- Pt2NbTl (P4/mmm): ML-DFT-r2SCAN Drude plasma frequency 5.55 eV
- Tl₂Si₂Se₅ (Cmcm): ML-r²SCAN+rVV10, quasi-harmonic to first order α_V/3 at room temperature (r2SCAN) 23.4 ×10⁻⁶ K⁻¹
- Rb2TeSe3 (P213): ML-DFT-HSE06 estimated electronic band gap 2.71 eV
- Cu₈SiSn₄Ge₇O₃₂ (C2/m): ML-r²SCAN+U K_0 157 GPa
- amorphous Al60Ge23Si13B4 oxide: ML-r²SCAN+rVV10 (remark: a learned potential made the glass) mass density ρ_m 3.37 g/cc
- Am3CdN (P42): ML-DFT-r2SCAN K_0 54 GPa
- AgIrMg₂ (P4/mmm): ML-DFT-r2SCAN K_0 103 GPa
- In₂CaSe₄ (Cmcm): ML-r²SCAN+rVV10 m_h* 0.92 m₀